A fitted model's guesses for possibly hypothetical materials (not calculations)

crystal  theory  interface energy per unit area [J/m²]
ZrIr2 on O-terminated diamond(001)  ML-r2SCAN  -2.94
AlSb (110) with a VRh overlayer  ML-r2SCAN  0.06